Machine-learning estimates, not calculations

We ran ML-estimated HSE06 on Ca on Hf's site next to interstitial vanadium (V, which isn't a vacancy) in monoclinic HfO2 [P21/c] and found that its binding energy E_b (Ca_Hf (q = -2) + vanadium_i (q = +1) → (Ca_Hf–vanadium_i) (q = -1), positive = bound) is 0.95 eV. When a complex of a platinum substitutional and an iron interstitial in diamond cubic Si [Fd-3m, #227] is calculated with ML-predicted HSE06, the binding energy E_b (Pt_Si (q = 0) + Fe_i (q = +1) → (Pt_Si–Fe_i) (q = +1), positive = bound) is 0.71 eV. We ran ML-estimated HSE06 on Al on Si's site next to Al on Si's site in 4H-SiC [P63mc] and found that its binding energy E_b (neutral defects, positive = bound) is 0.23 eV. When a complex of a manganese-for-gallium substitution and a silicon-for-nitrogen substitution in wurtzite GaN [P63mc, #186] is calculated with ML-predicted HSE06, the binding energy E_b (Fermi energy at the conduction band edge, positive = bound) is -0.4 eV.